* amorphous Te19.7Ti13.7O66.7: ML-r²SCAN (remark: a learned potential made the glass) static dielectric constant 24.3
* amorphous Si46Al20Pb19Hf15 oxide: ML-r²SCAN (remark: a learned potential made the glass) static dielectric constant 8.9
* amorphous Ti16.8La11.3Ta4.4Nb1.7O65.8: ML-r²SCAN (remark: a learned potential made the glass) static dielectric constant 25.4
* amorphous Al58Si20Ba19Zr3 oxide: ML-r²SCAN (remark: a learned potential made the glass) static dielectric constant 8.8
* amorphous Zr40Si35Nb25 oxide: ML-r²SCAN (remark: a learned potential made the glass) static dielectric constant 13.3
* amorphous Si25.6Al9.6Ti4.8O29.4N30.6: ML-r²SCAN (remark: a learned potential made the glass) static dielectric constant 8.9
* amorphous Si31.7La5.2O47.4N15.8: ML-r²SCAN (remark: a learned potential made the glass) static dielectric constant 7.7
* amorphous silicon-antimony-tellurium-selenium (8 at.% Si, 55 at.% Sb, 25 at.% Te and 12 at.% Se): ML-r²SCAN (remark: a learned potential made the glass) static dielectric constant 34.1
* amorphous In13.3Sn12.5Zn10.5Zr2.7O60.9: ML-r²SCAN (remark: a learned potential made the glass) static dielectric constant 15.9
* amorphous gallium-germanium-selenium (6 at.% Ga, 37 at.% Ge and 57 at.% Se): ML-r²SCAN (remark: a learned potential made the glass) static dielectric constant 15.6
* amorphous As25Ge8S67: ML-r²SCAN (remark: a learned potential made the glass) static dielectric constant 7.23
* amorphous Si23.1La6.5Hf4.8O65.6: ML-r²SCAN (remark: a learned potential made the glass) static dielectric constant 8.6
* amorphous Zr87Ba13 oxynitride with 40% N: ML-r²SCAN (remark: a learned potential made the glass) static dielectric constant 25.4
* amorphous B58Y27Sr15 oxide: ML-r²SCAN (remark: a learned potential made the glass) static dielectric constant 9.5
* amorphous Hf27Ge6.3O66.7: ML-r²SCAN (remark: a learned potential made the glass) static dielectric constant 16.6
* amorphous Si26.4B5.5Hf2.4O65.8: ML-r²SCAN (remark: a learned potential made the glass) static dielectric constant 4.21
* amorphous SiN:H (41 at.% Si, 50 at.% N and 9 at.% H, density 2.081 g/cm³): ML-r²SCAN (remark: a learned potential made the glass) static dielectric constant 6.10
* amorphous Mo45Al35Ti20 oxide: ML-r²SCAN (remark: a learned potential made the glass) static dielectric constant 12.0
* amorphous Pb17.2Si14.1Zr7.8O60.9: ML-r²SCAN (remark: a learned potential made the glass) static dielectric constant 14.8
* amorphous La23.9Zr12.3Ge1.1O62.7: ML-r²SCAN (remark: a learned potential made the glass) static dielectric constant 24.9
* amorphous Pb25.8Te12.7Ba5.2O56.3: ML-r²SCAN (remark: a learned potential made the glass) static dielectric constant 17.1
* amorphous Ge26S74: ML-r²SCAN (remark: a learned potential made the glass) static dielectric constant 5.44
* amorphous Y43Al29B16Hf12 oxide: ML-r²SCAN (remark: a learned potential made the glass) static dielectric constant 13.7
* amorphous Ta62Ga28La10 oxide: ML-r²SCAN (remark: a learned potential made the glass) static dielectric constant 16.2
* amorphous H53Al47 oxynitride with 15% N: ML-r²SCAN (remark: a learned potential made the glass) static dielectric constant 7.18
* amorphous Si44W33Ga23 oxide: ML-r²SCAN (remark: a learned potential made the glass) static dielectric constant 6.13
* amorphous In11.8Zn11.8Sn9Ge6.7O60.8: ML-r²SCAN (remark: a learned potential made the glass) static dielectric constant 13.9
* non-crystalline Ti0.71Al0.29O1.172N0.456: ML-r²SCAN (remark: a learned potential made the glass) static dielectric constant 25.5
* amorphous Si19.8Al16.9O60.2N3.2: ML-r²SCAN (remark: a learned potential made the glass) static dielectric constant 5.76
* amorphous Zr19Si8.5Ti3.1Al3.4O66.1: ML-r²SCAN (remark: a learned potential made the glass) static dielectric constant 15.3
* amorphous Nb11.3Ca11.3Zr6.7Ti6O64.8: ML-r²SCAN (remark: a learned potential made the glass) static dielectric constant 20.4
* amorphous Zr89Ge11 oxide: ML-r²SCAN (remark: a learned potential made the glass) static dielectric constant 21.9